Machine-learning estimates, not calculations

ML-predicted r²SCAN+rVV10 predicts that orthorhombic antiperovskite Sr₃SiO(100) on top of orthorhombic Pb₃O₄(100) has a work of separation W_sep of 1.64 J/m2.
ML-predicted r²SCAN+rVV10 gives hexagonal PtSb(101̄1) on top of tetragonal YSi₂(001) a work of separation W_sep of 2.64 J/m2.